Machine-learning estimates for possibly hypothetical materials (not simulated directly).

When amorphous Se-Sb-Ge-In (24 at.% Sb, 8 at.% Ge and 3 at.% In, balance Se) is calculated with ML-r2SCAN with HSE06's shift (remark: a learned potential made the glass; this method failed a lab check), the estimated E_Tauc is 1.50 eV. When the Zr-Au-Al compound Zr2Au3Al3 [R3m] is calculated with ML-r2SCAN, the intraband plasma frequency is 3.32 eV.